Estimated by a model fitted to DFT

ML-predicted DFT-HSE06 run on β-Si3N4 [P63/m], complex of a chromium interstitial defect and a silicon-on-nitrogen antisite (Cr_i–Si_N) finished: E_bind (p-type limit, EF = Ev, positive means attraction) = -0.28 eV
surrogate DFT-HSE06 run on h-BN [P63/mmc], complex of a tungsten dopant on a boron site and a rhenium dopant on a boron site (WB–ReB) (remark: shallow levels aren't counted) finished: (3+/2+) triple donor level above the valence band = 0.83 eV